Machine-learning estimates, not calculations

hexagonal LaZn5(10-10)/α-Al(100) interface by ML-estimated r2SCAN+rVV10 => work of separation 2.5 J/m²
fcc Au(100)/tetragonal NbP(001) interface by ML-estimated r2SCAN+rVV10 => work of separation 3.6 J/m²
P63/m Nb3Se4(10-10) on C2/m Nb2Se(001) by ML-estimated r2SCAN+rVV10 => work of separation 1 J/m²
tetragonal Ba4Sb2O(001)/tetragonal Ca4As2O(001) interface by ML-estimated r2SCAN+rVV10 => work of separation 0.5 J/m²